SrPd$_{12}$Bi$_3$ in P4/mmm, No. 123 was studied in ML-r2SCAN, where its imaginary part of the interband dielectric function at 1.5 eV equals 38.
Ca$_3$Ir$_2$B in C2/c, No. 15 was studied in ML-r2SCAN, where its imaginary part of the interband dielectric function at 1.5 eV equals 13.
Within ML-r2SCAN, SrRh$_2$Zn$_2$B in P4/mmm, No. 123 is found to have an imaginary part of the interband dielectric function at 1.5 eV of 16.
Within ML-r2SCAN, Nb$_6$Pd$_5$Au in Immm, No. 71 is found to have an imaginary part of the interband dielectric function at 1.5 eV of 38.
Within ML-r2SCAN, Sc2ZnAl3 in R-3m is found to have an imaginary part of the interband dielectric function at 1.5 eV of 23.
Within ML-r2SCAN, Sn6NiAu in P4/mmm is found to have an imaginary part of the interband dielectric function at 1.5 eV of 40.
Within ML-r2SCAN, SrRu$_2$As$_2$ in I4/mmm, No. 139 is found to have an imaginary part of the interband dielectric function at 1.5 eV of 14.
Within ML-r2SCAN, Ba2IrPdAl6 in Fm-3m is found to have an imaginary part of the interband dielectric function at 1.5 eV of 15.
Ni$_2$RhMg$_3$ in P4/mmm, No. 123 was studied in ML-r2SCAN, where its imaginary part of the interband dielectric function at 1.5 eV equals 21.
Ra4RhO2 in Cmcm was studied in ML-r²SCAN+rVV10, where its imaginary part of the interband dielectric function at 1.5 eV equals 8.
Sr$_2$IrTeGe$_4$ in Amm2, No. 38 was studied in ML-r2SCAN, where its imaginary part of the interband dielectric function at 1.5 eV equals 14.
Within ML-r2SCAN, Ti4LiAuN2 in P-6m2 is found to have an imaginary part of the interband dielectric function at 1.5 eV of 25.